Provenance: each value below was estimated by a machine-learned model emulating the named method, and none was calculated or measured. Some random noise has been added.

When Sn(100) on spinel-structured ZnAl2O4(001) with nitrogen at 6.9 atoms per nm² where the two meet (remark: this method failed a lab check: a work of adhesion's change between two substrates) is treated with ML-r²SCAN+rVV10, the work of adhesion (energy per area to part the interface into relaxed surfaces, leaving the impurity where the energy is lower) is about 0.97 J/m².
The relaxed separation energy per unit area for the Sn(100)/W5Si3-structured Mo5Si3(101) junction incorporating 1.9 atoms/nm² of fluorine (remark: this method has passed no lab check, and failed one on pairs that react), according to ML-r²SCAN+rVV10, is about 1.7 J/m².
For a system consisting of the Ag(111)/B-terminated aluminium diboride-structured TiB2(0001) boundary decorated with 12.6 atoms/nm² of hydrogen (remark: this method has passed no lab check, and failed one on pairs that react), the ML-r²SCAN+rVV10 relaxed work of separation is 0.8 J/m².
The ML-r²SCAN+rVV10 work of separation (relaxed, with the impurity staying on whichever surface gives the lower energy) for Cu(001) on CrB-structured TaB(111) with 8.6 atoms of oxygen per square nanometre where the two meet (remark: this method has passed no lab check, and failed one on pairs that react) is about 1.41 J/m².
Our ML-r2SCAN estimate of the interfacial work of separation (both surfaces relaxed, impurity retained by the one that binds it more strongly) for Rh(001) in contact with fluorite-structured CaF2(111) across an interface containing 3.0e14 phosphorus atoms per square centimetre (remark: not checked against measurements) is 0.1 J/m².
For Hf-terminated orthorhombic perovskite-structured SrHfO3(101) coated with CuPd(110), with zirconium at a dose of 8.3e14 cm^-2 at the boundary (remark: not checked against measurements), ML-r2SCAN gives the relaxed interfacial work of separation as about 2.20 J/m².
Question: For Al3Sc(111) on B-terminated aluminium diboride-structured HfB2(0001) with nitrogen at a dose of 2.7e14 cm^-2 where the two meet (remark: not checked against measurements), what is the relaxed work of separation (impurity left on the energetically preferred surface) in ML-r2SCAN? Answer: 2.9 J/m².
